ML-r²SCAN predicts that YGaGe (#160) has a ΔE_f of -0.72 eV/atom.

ML-r²SCAN gives Ca2IrCu (#38) a ΔE_f of -0.26 eV/atom.